Machine-learned estimates follow: all values approximate what the named method would give, and none is a calculation or measurement. Some random noise has been added.

Question: For the chromium(110)/tantalum nitride (110) (rock salt type) stack with B at a dose of 1.2e15 cm^-2 between the layers (remark: not checked against measurements), what is the interfacial work of separation in ML-predicted r2SCAN? Answer: 4.0 J/m^2.
The pair binding energy (neutral charge states, negative if unbound) that ML-predicted HSE06 assigns to a defect pair in monolayer tungsten disulfide with the Co adatom next to the Al-on-W substitution is 2.4 eV.
Q: What is the ML-predicted r2SCAN best-site segregation energy for C occupying one Ge site at the interface that germanium(111) forms with yttrium dicarbide (relaxed from COD 1532420) (remark: an idealized interface)? A: -1.28 eV.
The short answer is that the ML-predicted r2SCAN interface segregation energy (referenced to the dopant inside the semiconductor, negative if the best interface site attracts it) for the titanium (hcp)/SiGe(110) heterointerface hosting interstitial Cu (remark: an idealized interface) is -1.3 eV.
With the ML-predicted HSE06 functional, the pairing energy (> 0 is attractive) for neutral pair from neutral constituents for the Hf–Ag complex (Hf_Cu–Ag_i) in cuprous oxide (Cu2O) (Pn-3m, cubic) works out to 2.2 eV.
The predicted relaxed work of separation (impurity left on the energetically preferred surface) for zinc(0001) on V-terminated A15-type trivanadium silicide (111) with 9.3 H atoms per square nanometre where the two meet (remark: not checked against measurements), using ML-predicted r2SCAN, is about 1.9 J/m^2.
Note that the ML-predicted HSE06 sequential binding energy (energy with which the preformed neutral cluster holds one further neutral interstitial) for the defect in Si (silicon) made by adding the Nb interstitial to a vacancy whose nearest neighbours include three B is 4.18 eV.
